ErCr3O2(SeO3)2Cl (Pmmn) was studied in ML-HSE, where its Δn equals 0.092. Within ML-HSE, LuScO3 (Pnma) is found to have a Δn of 0.059. Ca2TiSnO6 (Fm-3m) was studied in ML-HSE, where its Δn equals 0.003. Within ML-r²SCAN, ScSbO4 (P21/c) is found to have a Δn of 0.104.